# Learned estimates of DFT results for real and hypothetical materials (not calculations)

Calculations on amorphous Se-Te (41 at.% Te, balance Se) with ML-r²SCAN+rVV10 (remark: a learned potential made the glass) yield a density (d) of 5.01 g/cm³.